Machine-learning estimates for known or invented materials (not simulated directly)

- monoclinic Pt2Ni4W3 (P2_1/m, No. 11): ML-DFT-r2SCAN Debye temperature 364 K
- monoclinic Au2C5NH4SCl (Pc, No. 7): ML-DFT-r2SCAN Debye temperature 196 K
- triclinic WSc2CaO6 (P1, No. 1): ML-r2SCAN+U Debye temperature 501 K
- Co4Cu2NiTe12Ir (P3m1): ML-DFT-r2SCAN Debye temperature 224 K
- ScHfZn (I4mm): ML-DFT-r2SCAN Debye temperature 305 K
- HfCuIn (Cmcm): ML-DFT-r2SCAN Debye temperature 279 K
- tetragonal ZnRu9Hf2 (P4/mmm, No. 123): ML-DFT-r2SCAN Debye temperature 367 K
- orthorhombic In3Sc7N2 (Cmmm, No. 65): ML-DFT-r2SCAN Debye temperature 444 K
- tetragonal AuPd3Y2Ge4 (P-4m2, No. 115): ML-DFT-r2SCAN Debye temperature 226 K
- tetragonal Cu6MnNb (P4/mmm, No. 123): ML-DFT-r2SCAN Debye temperature 360 K
- orthorhombic NbBiO4 (Pnna, No. 52): ML-DFT-r2SCAN Debye temperature 325 K
- tetragonal Cd4Rh3Mn (P4/mmm, No. 123): ML-DFT-r2SCAN Debye temperature 291 K
- orthorhombic Fe3Cr9V2O22 (Fdd2, No. 43): ML-r2SCAN+U Debye temperature 645 K
- monoclinic LuCa5B4PO15 (Pm, No. 6): ML-DFT-r2SCAN Debye temperature 520 K
- monoclinic CZn2ZrO5 (P2_1/c, No. 14): ML-r2SCAN+rVV10 Debye temperature 437 K
- orthorhombic Ga3Pt2AgLa2 (Amm2, No. 38): ML-DFT-r2SCAN Debye temperature 222 K
- SrCaBeN2 (C2/m): ML-DFT-r2SCAN Debye temperature 404 K
- trigonal IrGaBaO6 (P-31c, No. 163): ML-DFT-r2SCAN Debye temperature 307 K
- tetragonal Al3CoC4 (I-42m, No. 121): ML-DFT-r2SCAN Debye temperature 775 K
- monoclinic GaIn4Pt2 (C2/m, No. 12): ML-DFT-r2SCAN Debye temperature 203 K
- tetragonal AuSc2MnN (P4/mmm, No. 123): ML-DFT-r2SCAN Debye temperature 433 K
- monoclinic Si2SnGe6Pb3O20 (P2, No. 3): ML-r2SCAN+rVV10 Debye temperature 354 K
- NbScCuNi (P4mm): ML-DFT-r2SCAN Debye temperature 357 K
- tetragonal Co5ZrP (P4/mmm, No. 123): ML-DFT-r2SCAN Debye temperature 481 K